Estimated by a model fitted to DFT

[estimated DFT-HSE06] beta-Si3N4, carbon interstitial paired with a carbon interstitial (remark: shallow levels aren't counted): (4−/2−) charge transition level above the VBM = 5.55 eV
[ML-estimated DFT-HSE06] cubic GaSb in F-43m, no. 216, vacancy-assisted diffusion of substitutional silver on gallium sites, zinc-blende, -1 charge state: migration barrier = 1.71 eV
[ML-DFT-r2SCAN] Pt in Fm-3m, Ag migration by the vacancy mechanism, fcc, on Pt's site, paired with a vacancy of Pt: migration barrier = 1.4 eV
[ML-predicted DFT-HSE06] tetragonal HfSiO4 in I41/amd, no. 141, vacancy-assisted diffusion of substitutional tellurium on oxygen sites, zircon-type, neutral: migration barrier = 4.55 eV
[surrogate DFT-r2SCAN] In2O3 in Ia-3, Mn migration by the vacancy mechanism, bixbyite, on In's site, paired with a vacancy of In, charge -2: migration barrier = 2.26 eV
[surrogate DFT-HSE06] cubic GaAs, copper substituting for gallium paired with scandium substituting for gallium: binding energy for Cu_Ga^0 + Sc_Ga^0 → (Cu_Ga–Sc_Ga)^0 (isolated defects minus complex) = 0.05 eV
[ML-predicted DFT-HSE06] θ-Al2O3, carbon substituting for aluminum paired with fluorine substituting for oxygen: binding energy for C_Al^1- + F_O^1+ → (C_Al–F_O)^0 (isolated defects minus complex) = 1.69 eV
[ML-DFT-r2SCAN] GaP in F-43m, Nb migration by the interstitial mechanism, zinc-blende, charge +2: migration barrier = 1.75 eV
[ML-estimated DFT-HSE06] HfO2 in Pca21, Si on O's site next to interstitial Cu (remark: shallow levels aren't counted): (5+/7+) charge transition level above the VBM = 2.04 eV
[estimated DFT-HSE06] monoclinic HfZrO4 in Pc, no. 7, lithium substituting for zirconium paired with tungsten substituting for hafnium, atomically ordered alloy (remark: shallow levels aren't counted): (2+/3+) charge transition level below the CBM = 5.33 eV
[ML-estimated DFT-HSE06] cubic Cu2O in Pn-3m, no. 224, migration of the scandium interstitial, cuprite, +3 charge state: migration barrier = 0.62 eV
[ML-DFT-HSE06] monoclinic InGaZnO4 in P2/m, no. 10, silver substituting for gallium paired with zirconium substituting for zinc, atomically ordered alloy (remark: shallow levels aren't counted): (1+/2+) charge transition level below the CBM = 2.71 eV
[ML-estimated DFT-HSE06] wurtzite BeO, calcium substituting for beryllium paired with germanium substituting for beryllium (remark: shallow levels aren't counted): (4−/2−) charge transition level above the VBM = 9.41 eV
[surrogate DFT-HSE06] wurtzite AlN in P63mc, no. 186, niobium substituting for aluminum paired with phosphorus substituting for aluminum: binding energy for Nb_Al^0 + P_Al^2- → (Nb_Al–P_Al)^2- (isolated defects minus complex) = 1.48 eV
[ML-estimated DFT-r2SCAN] NiSi in Pnma, Li migration by the vacancy mechanism, orthorhombic, on Si's site, paired with a vacancy of Si: migration barrier = 1.59 eV
[ML-DFT-r2SCAN] SiC in P63mc, Cr migration by the interstitial mechanism, 4H, charge +2: migration barrier = 3.12 eV
[estimated DFT-HSE06] cubic CdTe in F-43m, no. 216, migration of the titanium interstitial, zinc-blende, +4 charge state: migration barrier = 1.35 eV
[estimated DFT-HSE06] c-BN, copper substituting for boron paired with a fluorine interstitial (remark: shallow levels aren't counted): (2−/1−) charge transition level above the VBM = 2.62 eV
[ML-estimated DFT-HSE06] B1 MgO, cadmium substituting for magnesium paired with the oxygen vacancy: binding energy for Cd_Mg^0 + V_O^1+ → (Cd_Mg–V_O)^1+ (isolated defects minus complex) = 0.46 eV
[ML-DFT-HSE06] C-type Sc2O3, magnesium substituting for scandium paired with yttrium substituting for scandium (remark: shallow levels aren't counted): (0/1+) charge transition level below the CBM = 5.01 eV
[ML-predicted DFT-HSE06] tetragonal ZrO2 in P42/nmc, no. 137, migration of the nickel interstitial, tetragonal, +3 charge state: migration barrier = 2.23 eV
[ML-DFT-HSE06] sphalerite ZnSe, oxygen substituting for selenium paired with titanium substituting for zinc (remark: shallow levels aren't counted): (1+/2+) charge transition level above the VBM = 0.87 eV
[ML-predicted DFT-HSE06] zinc-blende ZnS in F-43m, vacancy of Zn next to interstitial Co: binding energy for Fermi energy at mid-gap (isolated defects minus complex) = 1.77 eV
[estimated DFT-HSE06] wurtzite GaN in P63mc, no. 186, carbon substituting for gallium paired with a manganese interstitial (remark: shallow levels aren't counted): (0/1+) charge transition level above the VBM = 2.9 eV
[ML-predicted DFT-r2SCAN] tetragonal ZrSiO4 in I41/amd, no. 141, migration of the gallium interstitial, zircon-type, +1 charge state: migration barrier = 0.19 eV
[surrogate DFT-HSE06] B3 AlAs, magnesium substituting for aluminum paired with the aluminum vacancy (remark: shallow levels aren't counted): (3−/2−) charge transition level above the VBM = 1.39 eV
[ML-DFT-r2SCAN] hexagonal TaN in P-6m2, no. 187, vacancy-assisted diffusion of substitutional aluminum on nitrogen sites, WC-type: migration barrier = 5.06 eV
[ML-predicted DFT-HSE06] hexagonal La2O3 in P-3m1, no. 164, iron substituting for lanthanum paired with phosphorus substituting for lanthanum (remark: shallow levels aren't counted): (1−/1+) charge transition level below the CBM = 1.53 eV
[estimated DFT-HSE06] low quartz (SiO2), sodium substituting for silicon paired with sulfur substituting for oxygen: binding energy for Na_Si^1- + S_O^0 → (Na_Si–S_O)^1- (isolated defects minus complex) = 4.19 eV
[ML-predicted DFT-HSE06] β-Ga2O3, beryllium substituting for gallium paired with an oxygen interstitial: binding energy for Be_Ga^1- + O_i^2- → (Be_Ga–O_i)^3- (isolated defects minus complex) = -0.6 eV
[surrogate DFT-HSE06] alpha-quartz GeO2, phosphorus substituting for oxygen paired with a lithium interstitial: binding energy for P_O^2+ + Li_i^1+ → (P_O–Li_i)^3+ (isolated defects minus complex) = -0.55 eV
[estimated DFT-HSE06] wurtzite ZnO, gallium substituting for zinc paired with a copper interstitial: binding energy for Fermi energy at the conduction band edge (isolated defects minus complex) = -0.53 eV